Values estimated by a neural network for known or invented materials (not simulated directly):

We ran ML-r²SCAN on Sc3Si2As6O17 [P63mc, no. 186] and found that its ε2 at 1.25 eV excluding the intraband (Drude) term is 0.271.
We ran ML-r2SCAN+rVV10 on Mo3B2(100)/Hf2N2S(01-11) and found that its shortest interatomic distance across the interface is 1.95 Å.
We ran ML-r²SCAN on LaScMoS6 [P312, no. 149] and found that its maximum effective transverse piezoelectric coefficient e31,f is 0.57 C/m².
When La2IrAgZn4 [Amm2, no. 38] is calculated with ML-r²SCAN, the Q_LSP (−ε′/ε″) at 633 nm is 0.08.